# Machine-learning estimates for real and hypothetical materials (not calculations)

ML-r2SCAN+rVV10 run on AgPO2 (space group Imm2, No. 44) finished: hole mass = 0.76 m_e
ML-r2SCAN+D4 run on Ge5Te3Se5O2 (space group C2/m, No. 12) finished: shear modulus = 10.7 GPa